Machine-learning estimates for materials that may not exist (not first-principles results):

Na2PuSe3 (C2/m) by ML-DFT (r2SCAN) → mh* 2.6 m_e